ML-r²SCAN0 predicts that monoclinic Sr2Sn3O8 [C2/m] (remark: without LO-TO splitting) has a highest Γ-point phonon frequency of 653 1/cm.
ML-r²SCAN+U predicts that Ag2NiMnO4 [P2/c] (remark: without LO-TO splitting) has a highest Γ-point phonon frequency of 645 1/cm.
ML-r²SCAN+rVV10 predicts that tetragonal As2PtSe2 [P4/nmm] (remark: without LO-TO splitting) has a highest Γ-point phonon frequency of 253 1/cm.
ML-r2SCAN meta-GGA gives tetragonal CsDy4ClO8 [P-4] (remark: without LO-TO splitting) a highest Γ-point phonon frequency of 822 1/cm.